Crystal, Space group, Method, Result
Lu5KS6, "C2/m, no. 12", ML-r2SCAN+rVV10, second-order elastic constant C66 47.7 GPa
Ti4C3, C2/m, ML-r2SCAN, cohesive energy per atom 6.87 eV atom⁻¹
Rh4Pt3Sn6YSr2, "I4mm, no. 107", ML-r2SCAN, interconnect figure of merit ρλ 20.9 ×10⁻¹⁶ Ω m²
GGG (Ga5Gd3O12), -, ML-r2SCAN, energy difference from the first conduction band to the next with the same spin 0.75 eV